Estimates from a network trained on simulations (not calculations)

ML-r2SCAN+U+rVV10 run on NaUICl₄ in C2/m, at 300 K finished: cutoff frequency for 90% of the phonon heat transport = 95 cm⁻¹
ML-DFT-r2SCAN run on Co₁₂CuPd₇ in Immm finished: lowest unscreened intraband plasma energy over electric-field directions = 5.0 eV
ML-r2SCAN+rVV10 run on amorphous Sc₈₀Ca₂₀ alloy (remark: a learned potential made the glass) finished: average number of nearest neighbors per atom = 12
ML-DFT-r2SCAN run on CaY₂PN₄F in I4/mcm, at 300 K finished: cutoff frequency for 50% of the phonon heat transport = 87 cm⁻¹
ML-DFT-r2SCAN run on Te7Pd19S9 in Cmcm finished: CIE L* = 78
ML-DFT-r2SCAN run on YAgAu in Cmcm finished: imaginary dielectric function ε_2 (interband only) at 1 eV = 13
ML-DFT-r2SCAN run on Zn₅Ga₂Ag₈Ir₃ in Cmmm finished: imaginary dielectric function ε_2 (interband only) at 1.5 eV = 20
ML-DFT-r2SCAN run on Ba₂Ti₅TlBi₂Pt₂ in P3̄m1 finished: ε″(633 nm) = 17
ML-DFT-r2SCAN run on Si₂ZnInSe₄ in P4/nmm finished: 550 nm reflectance = 31 %
ML-DFT-r2SCAN run on LaMgPdSi₂ in I4̄m2 finished: ħω_p (max) = 4.2 eV
ML-r2SCAN+U+rVV10 run on NiTm₂O₄ in Imma finished: volume per atom = 13 A^3/atom
ML-r2SCAN+rVV10 shifted to the HSE06 gap run on Rb2HfTeO6 in Fm-3m finished: absorption threshold for vertical transitions at α = 1 μm⁻¹ = 4.9 eV